Estimated by a model fitted to DFT

{"formula": "film of hexagonal Tm(10-10) on orthorhombic BaAg2(011)", "xc": "estimated r²SCAN+rVV10", "work of separation per unit area [J/m^2]": 1.51}
{"formula": "film of hexagonal Mg(0001) on B2 TmTl(111)", "xc": "estimated r²SCAN+rVV10", "work of separation per unit area [J/m^2]": 1.54}